Machine-learned estimates follow: all values approximate what the named method would give, and none is a calculation or measurement. Some random noise has been added.

At the ML-estimated HSE06 level, the binding energy (energy released when two neutral defects form a neutral pair) for the nearest-neighbour configuration of a substitutional Ba atom and an interstitial H atom in Si is 2.0 eV.
For the pair binding energy (neutral charge states, negative if unbound) of SiGe (F-43m) with substitutional La on the Si site sitting right next to one Ga atom in place of a host Si atom, ML-estimated HSE06 yields about 0.9 eV.
Within the ML-estimated HSE06 approximation, the interstitial trapping energy for a vacancy with four Al on neighbouring lattice sites in silicon after capturing an extra O atom between lattice sites (remark: all defects neutral) takes the value 3.7 eV.
This section concerns the nearest-neighbour pair of a single Nb atom replacing Si and a single Al atom replacing Si in SiGe, whose binding energy (separated minus paired, all defects neutral) in ML-estimated HSE06 is 1.5 eV.
Applied to the Ca_Si substitutional defect as a nearest neighbour of the Fe interstitial in silicon, ML-estimated HSE06 gives the neutral-state binding energy as 2.6 eV.
